{"compound": "LiAsCl6", "space_group": "R-3", "system": "Li vacancy, in the growth that favours it most", "method": "ML-r2SCAN with HSE06 band edges", "remark": "further charges may be stable", "defect formation enthalpy with the Fermi energy at midgap [eV]": 0.95}
{"compound": "monoclinic Al₂Ge₂O₇", "space_group": "C2/c", "system": "interstitial Mg", "method": "an ML model of the study of a defect (r2SCAN, against HSE06's band edges, with one trapped carrier's self-interaction removed)", "remark": "further charges may be stable", "defect formation energy E_f (E_F at midgap, most favorable chemical potentials) [eV]": 0.96}
{"compound": "tetragonal Tl₂AlGaS₄", "space_group": "I4̄", "system": "F on the S site, under the most favorable growth conditions for the defect", "method": "ML-r2SCAN with HSE06 band edges", "remark": "further charges may be stable", "defect formation enthalpy with the Fermi energy at midgap [eV]": 0.99}
{"compound": "Dy2O3", "space_group": "R-3c", "system": "interstitial Dy, in the growth that favours it most", "method": "ML-r2SCAN with HSE06 band edges", "remark": "further charges may be stable", "defect formation enthalpy with the Fermi energy at midgap [eV]": -0.60}
{"compound": "rhombohedral PrZnPO", "space_group": "R3̄m", "system": "S on the P site, under the most favorable growth conditions for the defect", "method": "ML-r2SCAN with HSE06 band edges", "remark": "further charges may be stable", "defect formation enthalpy with the Fermi energy at midgap [eV]": 0.80}
{"compound": "monoclinic Cd₂ZnTe₃", "space_group": "Cc", "system": "Sc on the Cd site, under the most favorable growth conditions for the defect", "method": "ML-r2SCAN+rVV10 with HSE06 band edges", "remark": "further charges may be stable", "defect formation enthalpy with the Fermi energy at midgap [eV]": 0.90}
{"compound": "BaMg3F8", "space_group": "Pm-3m", "system": "La on Ba's site, in the growth that favours it most", "method": "ML-r2SCAN with HSE06 band edges", "remark": "further charges may be stable", "defect formation enthalpy with the Fermi energy at midgap [eV]": -2.18}
{"compound": "tetragonal Nb₂NiRuSn₂", "space_group": "I4̄2d", "system": "As on the Sn site, under the most favorable growth conditions for the defect", "method": "ML-r2SCAN with HSE06 band edges", "remark": "further charges may be stable", "defect formation enthalpy with the Fermi energy at midgap [eV]": 0.20}
{"compound": "rhombohedral GeAs", "space_group": "R3̄", "system": "Al on the Ge site", "method": "an ML model of the study of a defect (r2SCAN, against HSE06's band edges)", "remark": "further charges may be stable", "defect formation energy E_f (E_F at midgap, most favorable chemical potentials) [eV]": 0.44}
{"compound": "tetragonal PdAlCrO₆", "space_group": "P4₂nm", "system": "Mg on the Al site, under the most favorable growth conditions for the defect", "method": "ML-r2SCAN with HSE06 band edges", "remark": "further charges may be stable", "defect formation enthalpy with the Fermi energy at midgap [eV]": 1.07}
{"compound": "hexagonal GdScO₃", "space_group": "P6₃cm", "system": "Mg on the Sc site, under the most favorable growth conditions for the defect", "method": "ML-r2SCAN with HSE06 band edges", "remark": "further charges may be stable", "defect formation enthalpy with the Fermi energy at midgap [eV]": -0.14}
{"compound": "cubic Sc₂Si₂O₇", "space_group": "Fd3̄m", "system": "Pd on the Sc site, under the most favorable growth conditions for the defect", "method": "ML-r2SCAN with HSE06 band edges", "remark": "further charges may be stable", "defect formation enthalpy with the Fermi energy at midgap [eV]": 1.28}
{"compound": "MgZrO3", "space_group": "C2/c", "system": "Au on Zr's site", "method": "an ML model of the study of a defect (r2SCAN, against HSE06's band edges)", "remark": "further charges may be stable", "defect formation energy E_f (E_F at midgap, most favorable chemical potentials) [eV]": 2.65}
{"compound": "monoclinic WO₃", "space_group": "P2₁/c", "system": "interstitial Ni", "method": "an ML model of the study of a defect (r2SCAN, against HSE06's band edges)", "remark": "further charges may be stable", "defect formation energy E_f (E_F at midgap, most favorable chemical potentials) [eV]": -1.76}
{"compound": "orthorhombic RaNb₈O₁₄", "space_group": "Pbam", "system": "interstitial Na", "method": "an ML model of the study of a defect (r2SCAN, against HSE06's band edges, with one trapped carrier's self-interaction removed)", "remark": "further charges may be stable", "defect formation energy E_f (E_F at midgap, most favorable chemical potentials) [eV]": 1.20}
{"compound": "orthorhombic TlBO₃", "space_group": "Pnma", "system": "Be on the B site, under the most favorable growth conditions for the defect", "method": "ML-r2SCAN with HSE06 band edges", "remark": "further charges may be stable", "defect formation enthalpy with the Fermi energy at midgap [eV]": 1.82}